Machine-learning estimates, not calculations

We ran ML-predicted r2SCAN+rVV10 on Ir3Si (110) (I4/mcm)/LaCrO3 (100) (Pnma) (remark: this method failed a lab check: work of separation) and found that its W_sep is 2.07 J/m².
When R-3m RbDyO2(0001) on I-42d MgGeP2(100) is calculated with ML-predicted r2SCAN+rVV10, the W_sep is 0.37 J/m².
When TiGe2 (010) (Fddd)/Cu2SnTe3 (101) (Imm2) is calculated with ML-predicted r2SCAN+rVV10, the W_sep is 1.04 J/m².
When TaN (10-10) (P-62m)/Zr3Te (110) (I-4) is calculated with ML-predicted r2SCAN+rVV10, the W_sep is 4.79 J/m².
When Zr5Te6 (10-11) (P-3m1)/Rb2PtS2 (011) (Immm) is calculated with ML-predicted r2SCAN+rVV10 (remark: this method failed a lab check: work of separation), the W_sep is 0.39 J/m².
When W (100) (Im-3m)/PtCoO2 (11-20) (R-3m) is calculated with ML-predicted r2SCAN+rVV10, the W_sep is 4.29 J/m².
We ran ML-predicted r2SCAN+rVV10 on Pm-3m HoTl(110) on P21/m Zn3Mo2O9(001) (remark: this method failed a lab check: work of separation) and found that its W_sep is 2.23 J/m².
When ZrSi (111) (Cmcm)/Pd5B2 (100) (C2/c) is calculated with ML-predicted r2SCAN+rVV10, the W_sep is 3.36 J/m².
We ran ML-predicted r2SCAN+rVV10 on Sc (0001) in contact with VC (001) (rock salt type) (remark: this method has passed no lab check, and failed one on pairs that react) and found that its W_sep is 3.58 J/m².
We ran ML-predicted r2SCAN+rVV10 on I4/m Nb5Te4(100) on R-3m Bi2Te2S(0001) (remark: this method failed a lab check: work of separation) and found that its W_sep is 0.18 J/m².
We ran ML-predicted r2SCAN+rVV10 on Pm-3m MgAg(111) on Fm-3m Th(111) and found that its W_sep is 2.11 J/m².
When Hf5Ge3 (0001) (P6_3/mcm)/Ag3AsS4 (010) (Pmn2_1) is calculated with ML-predicted r2SCAN+rVV10 (remark: this method failed a lab check: work of separation), the W_sep is 3.72 J/m².
We ran ML-predicted r2SCAN+rVV10 on Hf3AlN (001) (Cmcm)/TiSb2 (110) (I4/mcm) and found that its W_sep is 2.2 J/m².
We ran ML-predicted r2SCAN+rVV10 on PaAs (100) (Fm-3m)/ZnS (110) (F-43m) (remark: this method failed a lab check: work of separation) and found that its W_sep is 0.86 J/m².
We ran ML-predicted r2SCAN+rVV10 on AuSn (10-10) (P6_3/mmc)/SrMoO4 (101) (I4_1/a) (remark: this method failed a lab check: work of separation) and found that its W_sep is 0.48 J/m².
We ran ML-predicted r2SCAN+rVV10 on P63/mmc Mg(10-10) on Pm-3m BaZrO3(110) (remark: this method failed a lab check: work of separation) and found that its W_sep is 1.05 J/m².